GaAs–Al₀.₃₇₅Ga₀.₆₂₅P₀.₆₈₇₅Sb₀.₃₁₂₅ heterointerface, pseudomorphic on GaAs₀.₇₅P₀.₂₅(001) by ML-HSE06+SOC (remark: this method failed a lab check) => conduction band step from GaAs to Al₀.₃₇₅Ga₀.₆₂₅P₀.₆₈₇₅Sb₀.₃₁₂₅ 0.1 eV
AlAs₀.₆₂₅Sb₀.₃₇₅–Al₀.₃₇₅Ga₀.₆₂₅As₀.₅₆₂₅Sb₀.₄₃₇₅ heterointerface, pseudomorphic on GaAs₀.₇₅Sb₀.₂₅(001) by ML-HSE06+SOC (remark: this method failed a lab check) => conduction band step from AlAs₀.₆₂₅Sb₀.₃₇₅ to Al₀.₃₇₅Ga₀.₆₂₅As₀.₅₆₂₅Sb₀.₄₃₇₅ 0.2 eV
In0.1875Al0.75Ga0.0625As/In0.3125Ga0.6875P on AlSb(001) by ML-HSE06+SOC (remark: this method failed a lab check) => conduction band step from In₀.₁₈₇₅Al₀.₇₅Ga₀.₀₆₂₅As to In₀.₃₁₂₅Ga₀.₆₈₇₅P -0.3 eV
AlAs₀.₆₂₅Sb₀.₃₇₅–GaP₀.₂₅Sb₀.₇₅ heterointerface, pseudomorphic on GaAs₀.₅Sb₀.₅(110) by ML-HSE06+SOC (remark: this method failed a lab check) => conduction band step from AlAs₀.₆₂₅Sb₀.₃₇₅ to GaP₀.₂₅Sb₀.₇₅ -0.1 eV